Surrogate-model predictions

ML-predicted hybrid DFT (HSE06) gives P on Hf's site next to Se on O's site in monoclinic HfO2 (space group P21/c) (remark: shallow levels aren't counted) a (+5/+3) charge transition level above the VBM of 1.18 eV.
estimated hybrid DFT (HSE06) predicts that the Na-vacancy pair (Na_i–V_O) in α-alumina (remark: shallow levels aren't counted) has a (0/-1) charge transition level above the VBM of 7.34 eV.